Machine-learning estimates, not calculations

Within ML-predicted r2SCAN+rVV10, the cubic FeRh(110)/orthorhombic Ag₂SeO₄(011) interface (remark: this method failed a lab check: work of separation) is found to have an ideal work of separation of 1.82 J/m2.
the rock-salt TbTe(100)/tetragonal AgAlSe₂(101) interface was studied in ML-predicted r2SCAN+rVV10 (remark: this method failed a lab check: work of separation), where its ideal work of separation equals 0.86 J/m2.
Within ML-predicted r2SCAN+rVV10, the cubic HfN(100)/spinel ZnAl₂S₄(100) interface (remark: this method failed a lab check: work of separation) is found to have an ideal work of separation of 1.53 J/m2.
Within ML-predicted r2SCAN+rVV10, the hexagonal NdGa₂(0001)/hexagonal Pd₂Si(0001) interface is found to have an ideal work of separation of 2.91 J/m2.
Within ML-predicted r2SCAN+rVV10, the NaTl-type LiGa(111)/orthorhombic SrSn(010) interface is found to have an ideal work of separation of 0.82 J/m2.
Fm-3m Co2MnSi(110) on P-43m Cu3TaSe4(110) was studied in ML-predicted r2SCAN+rVV10 (remark: this method failed a lab check: work of separation), where its ideal work of separation equals 1.4 J/m2.
the B2 YAg(110)/hexagonal LaGa₂(0001) interface was studied in ML-predicted r2SCAN+rVV10, where its ideal work of separation equals 2.56 J/m2.
Within ML-predicted r2SCAN+rVV10, the tetragonal CoGa₃(100)/pyrite-type RuTe₂(100) interface (remark: this method failed a lab check: work of separation) is found to have an ideal work of separation of 1.68 J/m2.
Within ML-predicted r2SCAN+rVV10, the cubic Cu₃Au(111)/cubic YIr₂(111) interface is found to have an ideal work of separation of 3.29 J/m2.
Pnma LaAsTe(001) on Fm-3m SrO(100) was studied in ML-predicted r2SCAN+rVV10, where its ideal work of separation equals 0.81 J/m2.
the trigonal Sb₂Te(0001)/α-Li₃N(112̄0) interface was studied in ML-predicted r2SCAN+rVV10 (remark: this method failed a lab check: work of separation), where its ideal work of separation equals 0.67 J/m2.
the ZrC(110)/Zr(0001) interface was studied in ML-predicted r2SCAN+rVV10 (remark: this method has passed no lab check, and failed one on pairs that react), where its ideal work of separation equals 4.54 J/m2.